The numbers that follow are not calculations or measurements: all are machine-learned estimates of what the specified method would give. Some random noise has been added.

Note on the Sb/Si(110) heterointerface hosting the Cr_i defect (remark: an idealized interface): bulk-to-interface transfer energy (dopant energy at the best interface site minus that in the semiconductor) with surrogate r2SCAN is about -0.5 eV.
Turning to TaIr3 on Si(001) with the In_Si substitutional defect at the interface (remark: an idealized interface), the surrogate r2SCAN bulk-to-interface transfer energy (dopant energy at the best interface site minus that in the semiconductor) amounts to -1.3 eV.
The surrogate r2SCAN functional places the interface segregation energy (lowest-energy interface site minus semiconductor bulk site) for N at a site normally held by Si at the junction of NbO and Si(111) (remark: an idealized interface) at about -2.7 eV.
The table lists the surrogate r2SCAN segregation energy (best interface site versus semiconductor bulk, negative values favour pile-up) for interstitial Sc at the boundary between Si(001) and a film of amorphous Ga0.7La0.3O1.5 (remark: an idealized interface; a learned potential made the glass) as -4.3 eV.
Surrogate r2SCAN dopant segregation energy (best interface site relative to the semiconductor interior, negative if the interface is preferred) for a substitutional Zn atom sitting between the ZrMo2 (relaxed from COD 1522745) film and the Si(001) surface (remark: an idealized interface): -2.7 eV.
For B on a host lattice site at an interface site in the MoAl5/Si(111) stack (remark: an idealized interface), the surrogate r2SCAN interfacial segregation energy is -0.3 eV.
The surrogate r2SCAN number for the segregation energy (best interface site versus semiconductor bulk, negative values favour pile-up) of the Sc2Pt/Si(001) interface with the Al_Si substitutional defect (remark: an idealized interface) is about -1.56 eV.
Going by surrogate r2SCAN, the segregation energy (dopant energy at the best interface site minus that inside the semiconductor) for C substituting for Si at the interface that Si(110) forms with Ca (remark: an idealized interface) should be -0.8 eV.
Surrogate r2SCAN puts the best-site segregation energy for an interface between amorphous Ga0.9Al0.1O1.5 and Si(001) containing one Pt atom in an interstitial position (remark: an idealized interface; a learned potential made the glass) at -0.2 eV.
For substitutional C on the Si site at the Si(001) face beneath a layer of GdSi2 (ThSi2 type) (remark: an idealized interface), surrogate r2SCAN gives the interface segregation energy (referenced to the dopant inside the semiconductor, negative if the best interface site attracts it) as about -1.08 eV.
For an interface between amorphous Zr0.8Sc0.2O1.9 and Ge(001) containing the B interstitial (remark: an idealized interface; a learned potential made the glass), the bulk-to-interface transfer energy (dopant energy at the best interface site minus that in the semiconductor) expected from surrogate r2SCAN is about -5.10 eV.
We report the surrogate r2SCAN segregation energy (final minus initial energy as the dopant leaves the semiconductor interior for the best interface site) for the B interstitial at the interface between amorphous Y2O3 and SiGe(001) (remark: an idealized interface; a learned potential made the glass) as about -2.09 eV.
The surrogate r2SCAN functional places the dopant segregation energy for an interface between Ni2Si and Ge(111) containing substitutional N (remark: an idealized interface) at about -1.04 eV.
The dopant segregation energy (positive if the dopant prefers the semiconductor interior to every interface site) for the Zn/SiGe(001) heterointerface hosting the Ti interstitial (remark: an idealized interface), according to surrogate r2SCAN, is -1.51 eV.
The table lists the surrogate r2SCAN minimum segregation energy (interface minus semiconductor interior, at the most favourable site) for a substitutional Be atom at the interface that Si(111) forms with TiPt3 (remark: an idealized interface) as -1.5 eV.
The best-site segregation energy (interface minus semiconductor interior) for Se on a host lattice site at the boundary between Si(001) and a film of amorphous TaYO4 (remark: an idealized interface; a learned potential made the glass), according to surrogate r2SCAN, is -1.1 eV.
As for a single Pd interstitial at an interface site in the Sr5Ge3/Si(110) stack (remark: an idealized interface), the segregation energy per dopant atom with surrogate r2SCAN comes out at about -1.7 eV.
